Estimated by a model fitted to DFT

{"compound": "monoclinic HfO2", "system": "first-neighbour pair formed by Al occupying one Hf site and Li on the Hf sublattice", "method": "surrogate HSE06", "remark": "shallow levels aren't counted", "transition level below conduction band (-2/-4) [eV]": 3.43}